Machine-learning estimates, not calculations

We ran ML-estimated HSE06 on one Li atom in an interstitial position in the first coordination shell of an extra N atom between lattice sites in C (Fd-3m) and found that its binding energy for E_F pinned at mid-gap is 2.96 eV.
When Br substituting for O and Cl at an interstitial site side by side in litharge-type SnO is calculated with estimated HSE06, the binding energy for Br_O(+1) + Cl_i(-1) → Br_O–Cl_i(0) is 0.38 eV.
We ran ML-estimated HSE06 on C on Si's site next to interstitial F in 3C-SiC (F-43m) and found that its binding energy (positive if they attract) (C_Si(0) + F_i(+1) → C_Si–F_i(+1)) is 1.24 eV.
We ran ML-predicted HSE06 on Ge replacing a W atom paired with a Se atom occupying a S site in bulk 2H-WS2 and found that its binding energy of the neutral pair is -0.08 eV.